Surrogate-model predictions

Crystal	Method	Remark	Work of separation [J/m²]
tetragonal RbAlF₄(001)/orthorhombic MgTi₂O₅(110)	estimated r²SCAN+rVV10	-	0.3
cubic YZn(111)/rhombohedral Sb(0001)	estimated r²SCAN+rVV10	-	2.2
hexagonal VB₂(101̄2)/bct In(001)	estimated r²SCAN+rVV10	-	2.5
rhombohedral PdCoO₂(011̄2)/tetragonal InGaAs₂(001) [zincblende (100)]	estimated r²SCAN+rVV10	this method failed a lab check: work of separation	1.1
hexagonal YGa₂(0001)/1T-PtTe₂(0001)	estimated r²SCAN+rVV10	-	2.5
cubic CoAl(100)/tetragonal NbAs(103)	estimated r²SCAN+rVV10	-	4.2
hexagonal Cd(0001)/cubic SrHg(110)	estimated r²SCAN+rVV10	-	1.3
P42/mnm RuO2(101) on Pm-3m ScPt(110)	estimated r²SCAN+rVV10	-	3.5
orthorhombic Ru₄Si₃(001)/layered hexagonal MgMoN₂(0001)	estimated r²SCAN+rVV10	this method failed a lab check: work of separation	2.2
Y(0001) on VN(110) (rock salt structure)	estimated r²SCAN+rVV10	this method has passed no lab check, and failed one on pairs that react	3.8
Fd-3m YIr2(111) on Pnma SnSe(100)	estimated r²SCAN+rVV10	this method failed a lab check: work of separation	2.6
cubic NiMnSb(100)/cubic SiC₂N₄(100)	estimated r²SCAN+rVV10	this method failed a lab check: work of separation	1.2
GeO₂(0001) (quartz type) with an Al(111) overlayer	estimated r²SCAN+rVV10	this method failed a lab check: a work of adhesion's change between two substrates	0.3
rhombohedral ZrCl₂(0001)/cubic RbF(100)	estimated r²SCAN+rVV10	-	0.1
Imm2 Cu2SnTe3(010) on F-43m ScPdSb(100)	estimated r²SCAN+rVV10	this method failed a lab check: work of separation	1.1
Fm-3m Au(111) on P4/nmm CuMnAs(100)	estimated r²SCAN+rVV10	-	2.2